Estimates from a network trained on simulations for materials that may not exist (not calculations)

## MnZnRh6 (P4/mmm)
ML-r2SCAN meta-GGA results
plasmonic quality −ε1/ε2 at 633 nm: 0.81

## Co₉Cu₆Pt₁₀W₅ (#12)
ML-r2SCAN meta-GGA results
plasmonic quality −ε1/ε2 at 633 nm: 0.10

## MgZrPd₂Zn₂ (#164)
ML-r2SCAN meta-GGA results
plasmonic quality −ε1/ε2 at 633 nm: 0.26

## Ag₄GaAs₃ (#187)
ML-r2SCAN meta-GGA results
plasmonic quality −ε1/ε2 at 633 nm: 0.41

## Sr₂Zn₅Ge (#63)
ML-r2SCAN meta-GGA results
plasmonic quality −ε1/ε2 at 633 nm: 0.31

## Mg5In3Sn3PtRh (R-3)
ML-r2SCAN meta-GGA results
plasmonic quality −ε1/ε2 at 633 nm: 0.32

## La3In6TcPd5Ru3 (P-6m2)
ML-r2SCAN meta-GGA results
plasmonic quality −ε1/ε2 at 633 nm: 0.26

## Ta₆Ag₅Al (#12)
ML-r2SCAN meta-GGA results
plasmonic quality −ε1/ε2 at 633 nm: 0.28

## MgRh₂Ge₂ (#164)
ML-r2SCAN meta-GGA results
plasmonic quality −ε1/ε2 at 633 nm: 0.08

## Sr3TeMg3 (C2/m)
ML-r2SCAN meta-GGA results
plasmonic quality −ε1/ε2 at 633 nm: 0.67

## BiScSb₄ (#129)
ML-r2SCAN+rVV10 results
plasmonic quality −ε1/ε2 at 633 nm: 0.32

## Mg2SiSn4Ge6Rh8 (Cm)
ML-r2SCAN meta-GGA results
plasmonic quality −ε1/ε2 at 633 nm: 0.00